Predictions of a model fitted to DFT for possibly hypothetical materials (not calculations).

formula	symmetry	functional	effective mass of a hole (m*h) [m_e]
Pb2Ac2O7	Imma	ML-r2SCAN+U	1.9
Cs1 O6 Rh1 Te1	P312	ML-r²SCAN	5
K2NaVSn6	Fm-3m	ML-r2SCAN+U+rVV10	0.4
Ag3 K1 Pt2 S4 Se2	Cmc2_1	ML-r2SCAN+rVV10	0.9
Br2 Cs2 I2 Zn1	I2_12_12_1	ML-r2SCAN+rVV10	2.0
O3 Pt1 Zn1	R3c	ML-r2SCAN+rVV10	2.1
Br5 Li4 Tl1	I4/m	ML-r2SCAN+rVV10	0.7
Cd1 Na2 S3 Se1 Ti1	C2/m	ML-r2SCAN+rVV10	0.8
Ba1 Br9 Cs3 Ge2	P-3m1	ML-r2SCAN+rVV10	0.5
Cl1 Cr1 O4 Sm1	C2/m	ML-r2SCAN+rVV10	2.1
Na2 O6 S1 Sn1	P-31c	ML-r²SCAN	15
Ga1 Ge3 N5	C2/m	ML-r²SCAN	1.5
RbGe3Br7	C2/m	ML-r2SCAN+rVV10	1.2
Ba4 F2 Ge3 S9	R3m	ML-r2SCAN+rVV10	2.5
Mn1 O8 P2 Sr1	P-3	ML-r2SCAN+U	4
Ba1 Se4 W1	I4_1/a	ML-r2SCAN+rVV10	1.1
K2 O6 Sr2 U1	C2/m	ML-r²SCAN	5
RaCa(BO3)F	Cm	ML-r²SCAN	3.0
Ba2Nd2YCu3O8	P2221	ML-r²SCAN	4
Ag1 C2 O6 Tl1	R-3	ML-r²SCAN	5
As1 Ba2 O1 P1 Zn2	Cm	ML-r²SCAN	0.5
Ba2 H6 Sr1	P-3m1	ML-r²SCAN	0.6
F6 Ge1 Mn1	P2_1/c	ML-r2SCAN+U	12
Cu4 Hf1 O8 Zr1	C2/m	ML-r²SCAN	2.8